Crystal & Symmetry & Theory & Conduction-band effective mass [m_0] \\
\hline
Ca1 Cl6 Mn1 & C2/c & ML-r2SCAN+U+rVV10 & 3.3 \\
H1 In1 O2 & Pmna & ML-DFT-r2SCAN & 0.277 \\
Ge1 O5 Sc1 Y1 & C2/c & ML-DFT-r2SCAN & 0.53 \\
zinc chloroborate & P$\bar{1}$ & ML-r2SCAN+U & 0.62 \\
MgTiO3 & P-1 & ML-DFT-r2SCAN & 7.6 \\
As1 H1 O5 Pd1 & P$\bar{1}$ & ML-DFT-r2SCAN & 1.96 \\
Hf2Ge3Pd4Se3O13 & P63mc & ML-r2SCAN+rVV10, without spin-orbit coupling, over all directions & 0.93 \\
TlNiPO$_4$·6H$_2$O & Pmn2$_1$ & ML-r2SCAN+rVV10 & 3.2 \\
C$_{10}$H$_8$O$_5$ & P2$_1$ & ML-r2SCAN+rVV10 & 7.5 \\
Ba2 F11 K1 Ti2 & C2/m & ML-r2SCAN+U & 30 \\
Mo1 O6 Sc2 Ta1 & R3 & ML-r2SCAN+U & 5.3 \\
Rb2 S2 Se1 Sn1 & C2/m & ML-r2SCAN+rVV10 & 0.48 \\
Ga1 O3 Sc1 & C2/m & ML-r2SCAN+U & 0.45 \\
Hf1 K4 P4 Sr2 & Cc & ML-r2SCAN+rVV10 & 0.65 \\
C$_{10}$H$_{16}$MgIN$_4$O$_2$ & C2/c & ML-r2SCAN+rVV10 & 8.9 \\
Li4CaO3 & R-3m & ML-DFT-r2SCAN & 0.85 \\